To the reader: each result here is what a machine-learned model estimates the named functional would give, not a calculation or measurement. Some random noise has been added.

Question: For fluorite-type PbF2(111) coated with Pt(111), with Cl at 8.3 atoms per nm² at the boundary (remark: this method failed a lab check: a work of adhesion's change between two substrates), what is the work of adhesion (energy per area to part the interface into relaxed surfaces, leaving the impurity where the energy is lower) in surrogate r2SCAN+rVV10? Answer: 0.5 J/m2.
Note that the surrogate HSE06 binding energy (neutral pair relative to its separate neutral parts, positive if bound) for the Pt interstitial paired with a single H atom replacing Si at nearest-neighbour distance in SiGe (F-43m) is 2.7 eV.
For a substitutional Ga atom located at the Si(110)/Hf2Au boundary (remark: an idealized interface), surrogate r2SCAN gives the solute segregation energy (energy with the dopant at its preferred interface site less that with it in the semiconductor) as -0.84 eV.
The surrogate r2SCAN prediction for the segregation energy (final minus initial energy as the dopant leaves the semiconductor interior for the best interface site) of an interface between YTe and Si(111) containing an interstitial W atom (remark: an idealized interface) is -1.4 eV.
Note that the surrogate HSE06 neutral-pair binding energy for Co occupying one Cd site directly beside Ag on the Cd sublattice in zinc-blende CdTe is 1.4 eV.
Checked the surrogate r2SCAN relaxed work of separation (impurity left on the energetically preferred surface) for an overlayer of Mg(0001) on Mo2C(111) (ζ-Fe2N structure) with a sheet density of 7.1e14 Mg atoms per cm² at the buried interface (remark: not checked against measurements) and got 1.8 J/m².
Q: What is the surrogate HSE06 pair stabilization energy (energy saved by combining two neutral defects into a neutral complex) for interstitial S as a nearest neighbour of an extra Cu atom between lattice sites in Si? A: 1.0 eV.
The predicted pair binding strength (energy by which the neutral pair lies below its separate neutral constituents) for SiO2 (P3221) with Ga occupying one Si site sitting right next to the Sr-on-Si substitution, using surrogate HSE06, is 1.89 eV.
For reference, the surrogate r2SCAN best-site segregation energy (interface minus semiconductor interior) for the EuSi2/Si(110) interface with N at a site normally held by Si (remark: an idealized interface) is -3.63 eV.
The surrogate HSE06 data give the binding energy for a single C atom replacing O in the first coordination shell of interstitial N in anatase TiO2 (remark: all defects neutral) as 4.1 eV.
Within surrogate HSE06, the overall binding energy for the Al2AsV cluster in Ge (Fd-3m) (remark: all defects neutral) comes to 2.5 eV.
Using surrogate HSE06, we find that the stepwise interstitial binding energy for one W atom in an interstitial position held at a vacancy whose nearest neighbours include three Ga in Ge (Fd-3m) (remark: all defects neutral) is 2.38 eV.
In surrogate r2SCAN, the relaxed separation energy per unit area associated with the Nb(110)/HfO2(101) (tetragonal zirconia structure) interface with O at 8.9 atoms per nm² (remark: not checked against measurements) is about 1.07 J/m².
